# Learned estimates of DFT results

Calculations on the ZrO2/GaP interface with ML-r2SCAN with hybrid band edges (remark: a learned potential made the glass; this method failed a lab check) yield an electron injection barrier of 0.91 eV.
With ML-r2SCAN+rVV10, we obtain for the Rh(111)/TaC(001) interface (remark: this method failed a lab check) a work of separation of 3.87 J m-2.
Calculations on the Ba-Cu-Cd compound Ba2Cu2Cd in P4/mbm with ML-PBEsol yield a room-temperature resistivity of 61 μΩ cm.
Calculations on a-Y0.71Hf0.13Si0.08La0.08Ox with ML-r2SCAN+rVV10 (remark: a learned potential made the glass) yield a mass density of 5.66 g cm⁻³.
Calculations on copper rubidium mercury selenide (CuRbHgSe2) in C2/m with ML-r2SCAN+rVV10 yield a formation enthalpy of -0.57 eV/atom.
Calculations on the Ti-Au-Ga compound Ti2AuGa2 in P4/mbm with ML-r2SCAN yield an estimated bandgap energy of 0.00 eV.
With ML-r2SCAN, we obtain for CsTlMnTeO5 in P-1 a rigidity modulus of 11.1 GPa.
Calculations on vacancy-mediated sulfur self-diffusion in cesium aluminum sulfide (CsAlS2) in I4/mcm (ion charge: -2, path: the easiest) with ML-HSE06 on a learned potential's paths yield a diffusion barrier of 0.78 eV.